According to ML-r2SCAN, monoclinic Ni2SrO3 (C2/c, no. 15) has a static εr of 13.8.

At the ML-r²SCAN with hybrid band edges level, InGaAs2 covered by a-Mg2Ta2O7 (remark: a learned potential made the glass; this method failed a lab check) shows a conduction band offset of the insulator with respect to the semiconductor of 2.60 eV.

At the ML-r2SCAN level, Mo8P5 in contact with ZnS (001) shows an areal energy density of the interface of 1.23 J m-2.

At the ML-r²SCAN+rVV10 with HSE06 band edges level, P on S's site in SnS (Pnma) (remark: further charges may be stable) shows an acceptor level (0/1-) above Ev of 0.03 eV.

At the ML-r2SCAN level, the (110) tetragonal In2SiS surface (I-42d, no. 122) shows an adsorption energy of NH3 calculated with the r²SCAN functional of -1.03 eV.

According to ML-r²SCAN+rVV10 with HSE06 band edges, the orthorhombic CaSO4 (100)/monoclinic As2Te3 (001) interface, coincidence cell 2 has a valence band offset of the film with respect to the substrate of -3.88 eV.

According to ML-HSE06 + SOC, Mg0.0625Zn0.9375O/Al0.9375Ga0.0625N on GaN(10−10) (remark: this method failed a lab check) has a conduction band offset of the second layer with respect to the first layer of 1.35 eV.

At the ML-r²SCAN+rVV10 level, rhombohedral SmBiAg2Se2S2 (R-3m, no. 166) shows a formation energy of -0.88 eV per atom.

At the ML-r2SCAN level, rhombohedral NiTlSeAs (R3m, no. 160) shows a shear elastic modulus of 13.9 GPa.

According to ML-r²SCAN+rVV10, trigonal LaAgTe2 (P-3m1, no. 164) (evaluated at temperature T = 300 K) has a κ_lat without phonon-isotope scattering of 0.82 W/m·K.

According to ML-r²SCAN+D3, amorphous As47Ge8Te45 (remark: a learned potential made the glass) has a predicted band gap Eg excluding band-tail states of 1.07 eV.

According to ML-r²SCAN+rVV10, the (001) tetragonal In3SiO4 surface (I-42m, no. 121) has a WF of 4.03 eV.

At the ML-r2SCAN level, rhombohedral MoTe15O48 (R-3, no. 148) shows a hole effective mass mp* of 5.9 mₑ.

According to ML-r²SCAN+rVV10, melt-quenched amorphous 89TiO2·11MgO (remark: a learned potential made the glass) has a ΔEf of -3.28 eV per atom.

At the ML-r2SCAN level, InAlF4 (P4/mmm) shows a me* of 0.60 mₑ.

According to ML-r2SCAN, crystalline Ni3V on an a-ZrO2 substrate (remark: a learned potential made the glass; this method failed a lab check) has an effective work function of 4.16 eV.

At the ML-r2SCAN level, melt-quenched amorphous Al0.45Si0.34Y0.17Ti0.04O0.917N0.516 (remark: a learned potential made the glass) shows a formation energy E_f of -2.46 eV per atom.

At the ML-HSE06 level, Sr5P8 (C2/m) shows a predicted band gap of 1.82 eV.

At the ML-HSE06 + SOC level, the junction between GaAs1−xSbx (x = 0.125) and In0.125Al0.625Ga0.25P, coherently strained to (110)-oriented In0.3125Ga0.6875As (remark: this method failed a lab check) shows a conduction band offset of the second layer with respect to the first layer of 0.28 eV.

At the ML-r²SCAN with HSE06 band edges level, W replacing Nb in hexagonal Nb2Sr4O9 (P63/m, no. 176) (remark: further charges may be stable) shows a donor level (1+/0) above Ev of 3.98 eV.

At the ML-r2SCAN level, WFeB (Cmcm) shows a Drude plasma energy ħΩ_p of 3.59 eV.

At the ML-r2SCAN level, the (0001) surface of K3La2Cd4As3Se4 (P-3m1) shows an E_vac − E_VBM of 2.13 eV.

According to ML-r²SCAN+rVV10 with HSE06 band edges, the orthorhombic Zr3AlN (010)/orthorhombic perovskite GdGaO3 (110) interface (remark: this method failed a lab check; 4f levels left out) has a barrier height ΦBn of 1.83 eV.

At the ML-r²SCAN and PBEsol+U level, orthorhombic InLiSeS (Pna21, no. 33) shows an electronic dielectric constant of 5.35.

At the ML-r2SCAN level, Hf5Ge4 (Cmce) shows a predicted band gap of 0.00 eV.

At the ML-HSE06 + SOC level, the junction between In0.125Al0.25Ga0.625As and Hg0.3125Zn0.6875S0.6875Se0.3125, coherently strained to (001)-oriented GaAs (remark: this method failed a lab check) shows a conduction band offset of the second layer with respect to the first layer of -0.59 eV.

According to ML-r²SCAN+rVV10, orthorhombic ZnRa2SbS5 (Cmc21, no. 36) has a Drude plasma energy ħΩ_p of 1.47 eV.

According to ML-r²SCAN with HSE06 band edges, Zn replacing Ga in rhombohedral Ga2O3 (R-3c, no. 167) (remark: further charges may be stable) has an acceptor level (0/1-) above Ev of 1.30 eV.

At the ML-HSE06 + SOC level, the junction between AlxGa1−xN (x = 0.25) and ZnO, coherently strained to (0001)-oriented Al0.5Ga0.5N (remark: this method failed a lab check) shows a valence band offset of the first layer with respect to the second layer of -0.31 eV.

At the ML-r2SCAN level, trigonal In3La9C2 (P-3m1, no. 164) shows a shear elastic modulus of 28.6 GPa.

At the ML-HSE06 level, melt-quenched amorphous Ti0.62Ga0.38O1.479N0.221 (remark: a learned potential made the glass) shows a predicted electronic gap counting tail states of 3.39 eV.

According to ML-r²SCAN+rVV10, bilayer NbPdTe3 (remark: this method failed a lab check) has a work of separation W_sep of 0.388 J m-2.